{"compound": "monolayer WSSe (Se side down) on NiTe2", "method": "ML-r2SCAN+rVV10 with HSE06 band edges", "remark": "this method failed a lab check", "n-type Schottky barrier height [eV]": 1.25}
{"compound": "monolayer ZrS2 on NbSe2", "method": "ML-r2SCAN+rVV10 with HSE06 band edges", "remark": "this method failed a lab check", "n-type Schottky barrier height [eV]": 0.69}
{"compound": "monolayer α-In2Se3 (tetrahedral In down) on Ir(100)", "method": "ML-r2SCAN+rVV10 with HSE06 band edges", "remark": "this method failed a lab check", "n-type Schottky barrier height [eV]": 0.12}
{"compound": "monolayer arsenene on Cu3Au(111)", "method": "ML-r2SCAN+rVV10 with HSE06 band edges", "remark": "this method failed a lab check", "n-type Schottky barrier height [eV]": 0.66}